Machine-learning estimates, not calculations

According to surrogate hybrid DFT (HSE06), a C_As-Feᵢ pair in zinc blende GaAs (space group #216) has a complex binding energy for (C_As–Feᵢ)⁻ formed from C_As⁻ + Feᵢ⁰ (isolated defects minus complex) of 0.15 eV.